To the reader: each result here is what a machine-learned model estimates the named functional would give, not a calculation or measurement. Some random noise has been added.

The value we adopt for the estimated r2SCAN segregation energy (negative when the best interface site is more stable than a site inside the semiconductor) of a single Ni interstitial at the interface of Ge(110) with an overlayer of Ti5Si3 (Mn5Si3 type) (remark: an idealized interface) is about -2.7 eV.
Q: What is the estimated r2SCAN dopant segregation energy (best interface site relative to the semiconductor interior, negative if the interface is preferred) for the Nb interstitial located at the Ge(111)/PtGe2 (CaCl2 type) boundary (remark: an idealized interface)? A: -2.99 eV.
The short answer is that the estimated r2SCAN bulk-to-interface transfer energy (dopant energy at the best interface site minus that in the semiconductor) for the Yb3Si5/SiGe(001) interface with an interstitial Ni atom (remark: an idealized interface) is -1.3 eV.
This section concerns the Cr interstitial at the plane of contact between amorphous Tm0.7Al0.3O0.91N0.39 and SiGe3(001) (remark: an idealized interface; a learned potential made the glass), whose segregation energy (negative when the best interface site is more stable than a site inside the semiconductor) in estimated r2SCAN is about -4.4 eV.
Applied to Bi on a host lattice site at the TiPt3/Si(001) interface (remark: an idealized interface), estimated r2SCAN gives the dopant segregation energy (positive if the dopant prefers the semiconductor interior to every interface site) as -0.8 eV.
